Formula  Space group  Method  Remark  Result
Mg5TiMn4O13 (magnesium titanium manganese oxide)  P2_1, monoclinic  ML-r2SCAN+U  -  electron effective mass m* 3.9 m₀
amorphous Cu80Si11Nb9 oxide  -  ML-r2SCAN with HSE06's shift  a learned potential made the glass; this method failed a lab check  estimated optical band gap (Tauc) 3.55 eV
glassy Ge18Te82  -  ML-HSE  a learned potential made the glass  estimated gap without tail states 1.23 eV
Al8InSi3N13  P2_1, monoclinic  ML-r²SCAN  -  rigidity modulus 128 GPa